ML-r²SCAN gives As2CaCoSn in P1 a vibrational free energy (298 K) of -33 meV/atom.
ML-r2SCAN+U predicts that ordered Mg0.5Zn0.5Y2O4 in C2/m has a vibrational free energy (298 K) of 30 meV/atom.
ML-r²SCAN predicts that Sc3O3S in R-3 has a vibrational free energy (298 K) of 39 meV/atom.
ML-r²SCAN predicts that AlGe6Sc12Si in P-62m has a vibrational free energy (298 K) of -11 meV/atom.